Q: What does ML-HSE06 give for HgGe2Mn2O7 (space group P-1) (remark: without LO-TO splitting)?
A: The highest phonon wavenumber at q = 0 (without LO–TO splitting) is 838 1/cm.

Q: What does ML-r2SCANh give for ZrPbO3 (space group R-3) (remark: without LO-TO splitting)?
A: The highest phonon wavenumber at q = 0 (without LO–TO splitting) is 658 1/cm.

Task: estimate the ML-r2SCAN+rVV10 result for Zn(SCN)2 (space group C2/m) (remark: without LO-TO splitting).
Answer: highest phonon wavenumber at q = 0 (without LO–TO splitting) 2311 1/cm

Q: What does ML-r²SCAN give for Ra3Hf2ZrO9 (space group P-3m1) (remark: without LO-TO splitting)?
A: The highest phonon wavenumber at q = 0 (without LO–TO splitting) is 769 1/cm.

Q: What does ML-r2SCAN+U give for Fe4Cu3NdO12 (space group Im-3) (remark: without LO-TO splitting)?
A: The highest phonon wavenumber at q = 0 (without LO–TO splitting) is 604 1/cm.

Q: What does ML-r²SCAN give for CoFeP4 (space group P2/m) (remark: without LO-TO splitting)?
A: The highest phonon wavenumber at q = 0 (without LO–TO splitting) is 482 1/cm.

Q: What does ML-r²SCAN give for TaMg6O8 (space group Fm-3m) (remark: without LO-TO splitting)?
A: The highest phonon wavenumber at q = 0 (without LO–TO splitting) is 670 1/cm.

Q: What does ML-r2SCAN+rVV10 give for V2PbO6 (space group C2/m) (remark: without LO-TO splitting)?
A: The highest phonon wavenumber at q = 0 (without LO–TO splitting) is 947 1/cm.

Q: What does ML-r2SCAN+rVV10 give for pyroxene-type GaBiO3 (remark: without LO-TO splitting)?
A: The highest phonon wavenumber at q = 0 (without LO–TO splitting) is 753 1/cm.

Q: What does ML-r2SCAN+U give for Pd3Bi2Ti5Mg6O24 (space group P21/c) (remark: without LO-TO splitting)?
A: The highest phonon wavenumber at q = 0 (without LO–TO splitting) is 785 1/cm.

Q: What does ML-r2SCAN+U give for Fe2Ge3O8 (space group C2/m) (remark: without LO-TO splitting)?
A: The highest phonon wavenumber at q = 0 (without LO–TO splitting) is 737 1/cm.

Q: What does ML-r²SCAN give for RhScCa (space group Pnma) (remark: without LO-TO splitting)?
A: The highest phonon wavenumber at q = 0 (without LO–TO splitting) is 254 1/cm.

Task: estimate the ML-r²SCAN result for ZrCdMgO4 (space group Pm) (remark: without LO-TO splitting).
Answer: highest phonon wavenumber at q = 0 (without LO–TO splitting) 685 1/cm

Task: estimate the ML-r2SCAN+U result for Bi2Ni2CoDy4Ca2O14 (space group Immm) (remark: without LO-TO splitting).
Answer: highest phonon wavenumber at q = 0 (without LO–TO splitting) 655 1/cm

Q: What does ML-r2SCAN+rVV10 give for AlBa2SbTe5 (space group Pnma) (remark: without LO-TO splitting)?
A: The highest phonon wavenumber at q = 0 (without LO–TO splitting) is 342 1/cm.

Q: What does ML-r²SCAN give for In2AgZr (space group P4/mmm) (remark: without LO-TO splitting)?
A: The highest phonon wavenumber at q = 0 (without LO–TO splitting) is 187 1/cm.